Machine-learning estimates, not calculations

We ran surrogate hybrid DFT (HSE06) on Sb on Si's site next to interstitial vanadium (V, which isn't a vacancy) in diamond cubic Si (Fd-3m) and found that its Eb (energy released on pairing) for (Sb_{Si}-vanadium_{i})^{0} formed from Sb_{Si}^{1+} + vanadium_{i}^{0} + e⁻ is 0.34 eV. We ran surrogate hybrid DFT (HSE06) on the (Na_{Zn}–C_{i}) defect complex in cubic zinc telluride (No. 216) and found that its Eb (energy released on pairing) for (Na_{Zn}-C_{i})^{1-} formed from Na_{Zn}^{1-} + C_{i}^{0} is 0.41 eV. When the (Ba_{C}–Cl_{C}) defect complex in cubic carbon (No. 227) is calculated with surrogate hybrid DFT (HSE06), the Eb (energy released on pairing) for (Ba_{C}-Cl_{C})^{0} formed from Ba_{C}^{1-} + Cl_{C}^{1+} is 5.2 eV. We ran ML-estimated hybrid DFT (HSE06) on the (Sb_{Si}–Cr_{i}) defect complex in 4H-silicon carbide and found that its Eb (energy released on pairing) for (Sb_{Si}-Cr_{i})^{3+} formed from Sb_{Si}^{1+} + Cr_{i}^{2+} is -1.02 eV. When the (Ti_{Hf}–H_{i}) defect complex in o-hafnia (No. 29) is calculated with estimated hybrid DFT (HSE06), the Eb (energy released on pairing) for (Ti_{Hf}-H_{i})^{1+} formed from Ti_{Hf}^{0} + H_{i}^{1+} is 0.21 eV. When the (Ba_{In}–N_{i}) defect complex in cubic indium(III) phosphide (No. 216) is calculated with ML-hybrid DFT (HSE06), the Eb (energy released on pairing) for neutral pair from neutral constituents is 1.08 eV. We ran surrogate hybrid DFT (HSE06) on the (C_{As}–Ga_{As}) defect complex in zinc-blende gallium(III) arsenide and found that its Eb (energy released on pairing) for (C_{As}-Ga_{As})^{3-} formed from C_{As}^{1-} + Ga_{As}^{2-} is -0.47 eV. We ran ML-predicted hybrid DFT (HSE06) on the (Si_{Cu}–Te_{O}) defect complex in cuprite copper(I) oxide and found that its Eb (energy released on pairing) for (Si_{Cu}-Te_{O})^{1-} formed from Si_{Cu}^{1-} + Te_{O}^{0} is 0.4 eV. We ran ML-estimated hybrid DFT (HSE06) on a substitutional iron impurity at the aluminum site adjacent to the vanadium interstitial in w-aluminum nitride and found that its Eb (energy released on pairing) for (Fe_{Al}-vanadium_{i})^{1-} formed from Fe_{Al}^{1-} + vanadium_{i}^{0} is 1.18 eV. We ran ML-hybrid DFT (HSE06) on the (As_{O}–Co_{i}) defect complex in monoclinic HZO (No. 7) (alloy in an ordered configuration) and found that its Eb (energy released on pairing) for neutral pair from neutral constituents is 2.51 eV. When La on Al's site next to interstitial C in theta-Al2O3 (C2/m) is calculated with ML-predicted hybrid DFT (HSE06), the Eb (energy released on pairing) for (La_{Al}-C_{i})^{1-} formed from La_{Al}^{0} + C_{i}^{1-} is 0.52 eV. We ran ML-hybrid DFT (HSE06) on the (As_{O}–Hf_{Zr}) defect complex in monoclinic zirconium dioxide and found that its Eb (energy released on pairing) for (As_{O}-Hf_{Zr})^{1-} formed from As_{O}^{1-} + Hf_{Zr}^{0} is 0.02 eV. We ran estimated hybrid DFT (HSE06) on interstitial Cl next to interstitial O in bixbyite In2O3 (Ia-3) and found that its Eb (energy released on pairing) for Fermi level at the host's own trapped hole's level is -0.7 eV. When the (C_{N}–Y_{Ga}) defect complex in wurtzite gallium(III) nitride is calculated with surrogate hybrid DFT (HSE06), the Eb (energy released on pairing) for (C_{N}-Y_{Ga})^{1-} formed from C_{N}^{1-} + Y_{Ga}^{0} is -0.43 eV. When the (La_{Ti}–Cu_{i}) defect complex in rutile titania is calculated with estimated hybrid DFT (HSE06), the Eb (energy released on pairing) for (La_{Ti}-Cu_{i})^{1+} formed from La_{Ti}^{1-} + Cu_{i}^{2+} is 0.2 eV. We ran surrogate hybrid DFT (HSE06) on the (Si_{Ti}–Na_{i}) defect complex in tetragonal STO (No. 140) and found that its Eb (energy released on pairing) for (Si_{Ti}-Na_{i})^{1+} formed from Si_{Ti}^{0} + Na_{i}^{1+} is 0.08 eV. We ran ML-hybrid DFT (HSE06) on the (Re_{W}–Zr_{W}) defect complex in 2H-tungsten disulphide (No. 194) and found that its Eb (energy released on pairing) for neutral pair from neutral constituents is 1.51 eV. We ran ML-estimated hybrid DFT (HSE06) on the (Ga_{Sb}–Mn_{i}) defect complex in zinc-blende gallium antimonide (No. 216) and found that its Eb (energy released on pairing) for (Ga_{Sb}-Mn_{i})^{0} formed from Ga_{Sb}^{1-} + Mn_{i}^{1+} is 1.31 eV. We ran ML-estimated hybrid DFT (HSE06) on the (Mn_{In}–N_{As}) defect complex in CuAu-I ordered InGaAs2 (No. 115) (alloy in an ordered configuration) and found that its Eb (energy released on pairing) for neutral pair from neutral constituents is 0.05 eV. We ran surrogate hybrid DFT (HSE06) on C on O's site next to Ga on Sn's site in α-SnO (P4/nmm) and found that its Eb (energy released on pairing) for n-type limit, EF = Ec is 0.26 eV. When the (O_{F}–N_{i}) defect complex in fluorite calcium fluoride is calculated with surrogate hybrid DFT (HSE06), the Eb (energy released on pairing) for neutral pair from neutral constituents is 1.51 eV. When the (F_{O}–Mn_{Si}) defect complex in orthorhombic disilicon dinitride oxide (No. 36) is calculated with ML-hybrid DFT (HSE06), the Eb (energy released on pairing) for (F_{O}-Mn_{Si})^{1+} formed from F_{O}^{1+} + Mn_{Si}^{0} is 0.69 eV. We ran ML-estimated hybrid DFT (HSE06) on Mg on Ga's site next to interstitial K in zinc-blende GaP (F-43m) and found that its Eb (energy released on pairing) for (Mg_{Ga}-K_{i})^{0} formed from Mg_{Ga}^{1-} + K_{i}^{1+} is 0.52 eV. When the (Mg_{Sn}–Cr_{i}) defect complex in tetragonal rutile stannic oxide is calculated with estimated hybrid DFT (HSE06), the Eb (energy released on pairing) for (Mg_{Sn}-Cr_{i})^{2+} formed from Mg_{Sn}^{1-} + Cr_{i}^{3+} is 2.94 eV.